Predictions of a model fitted to DFT for real and hypothetical materials.

ML-r2SCAN+rVV10 with HSE06 band edges run on film of ZnIn2Se4(100) on La2O2Se(01-11) finished: conduction band offset ΔEc (positive if lower in the substrate) = -2.57 eV
ML-r2SCAN+rVV10 with HSE06 band edges run on F-43m GaSb(110) on R-3c AlF3(10-14), fit 2 finished: conduction band offset ΔEc (positive if lower in the substrate) = -2.60 eV